Estimates for ideal, clean interfaces

a Cu3Ge(100)/Co2Si(001) junction was studied in ML-predicted r2SCAN+rVV10, where its work of separation equals 2.97 J/m2.

a TiSe2(0001)/Tb(0001) junction was studied in ML-predicted r2SCAN+rVV10, where its work of separation equals 2.57 J/m2.

Within ML-predicted r2SCAN+rVV10, a LaMg(100)/Th2N2Te(102) junction (remark: this method failed a lab check: work of separation) is found to have a work of separation of 1.37 J/m2.

a Ni3B(010)/BaH2(001) junction was studied in ML-predicted r2SCAN+rVV10 (remark: this method failed a lab check: work of separation), where its work of separation equals 1.99 J/m2.